Ba₂Hf₇O₁₆ (barium hafnium oxide) (space group R3̄) was studied in ML-r2SCAN meta-GGA, where its static relative permittivity equals 19.
Within ML-r²SCAN0, DyNbO₄ (dysprosium niobium oxide) (space group C2/c) is found to have a static relative permittivity of 18.
SiN₂ (space group I4̄m2) was studied in ML-r2SCAN meta-GGA, where its static relative permittivity equals 8.
C₆H₈N₂O₂ (space group P2₁/c) was studied in ML-r2SCAN meta-GGA, where its static relative permittivity equals 4.2.
TlNi₃Bi₂O₉ (thallium nickel bismuth oxide) (space group P1) was studied in ML-r2SCAN meta-GGA, where its static relative permittivity equals 21.
Within ML-r²SCANh, BaCd₃GeAs₅P₃ (space group C2) is found to have a static relative permittivity of 16.
Within ML-r2SCAN meta-GGA, SrLaScO₄ (strontium lanthanum scandium oxide) (space group I4mm) is found to have a static relative permittivity of 36.
Within ML-r²SCAN, with PBEsol+U's ε∞, HgMnTe₂ (mercury manganese telluride) (space group I4̄2d) is found to have a static relative permittivity of 15.
Within ML-r2SCAN meta-GGA, Zn₂O(CN₂) (space group P4̄m2) is found to have a static relative permittivity of 8.
Lu2NiO5 (space group Cmcm) was studied in ML-r²SCAN+U and HSE06, where its static relative permittivity equals 13.
Within ML-r²SCAN0, ZnAl₂SnO₆ (zinc aluminum tin oxide) (space group Pc) is found to have a static relative permittivity of 12.
LiCl·2H2O (space group P-1) was studied in ML-r²SCAN and r²SCAN+rVV10, where its static relative permittivity equals 4.6.
RhAsS4 (space group C2/m) was studied in ML-r²SCAN+rVV10 and PBEsol+U, where its static relative permittivity equals 18.
Within ML-r2SCAN meta-GGA, Ga2CS (space group P-4m2) is found to have a static relative permittivity of 12.
MgTiN₂ (magnesium titanium nitride) (space group P3m1) was studied in ML-r²SCANh, where its static relative permittivity equals 121.
Ca2AgAsSe (space group P-6m2) was studied in ML-HSEsol, where its static relative permittivity equals 17.
Ra₃CrFe₂N₃O₃ (space group P1) was studied in ML-r2SCAN meta-GGA, where its static relative permittivity equals 21.
Rb4Zn2WBr12 (space group C2/c) was studied in ML-r²SCAN+U+rVV10 and HSE06, where its static relative permittivity equals 7.
Within ML-r2SCAN meta-GGA, LiZnRhF6 (space group P-31c) is found to have a static relative permittivity of 6.5.
Ag₂GaAlO₄ (silver gallium aluminum oxide) (space group Pc) was studied in ML-r2SCAN meta-GGA, where its static relative permittivity equals 9.
Within ML-r²SCAN and r²SCAN+rVV10, Cu(C4H4N2)(OCN) (space group P21) is found to have a static relative permittivity of 4.6.
Ga₈SbAs₇ (space group P3c1) was studied in ML-r²SCANh, where its static relative permittivity equals 13.
Cu₃Zn₂O₅ (copper zinc oxide) (space group Pm) was studied in ML-r2SCAN meta-GGA, where its static relative permittivity equals 11.
Within ML-r²SCAN+rVV10, CsK4RbNa2I8 (space group C2/c) is found to have a static relative permittivity of 5.9.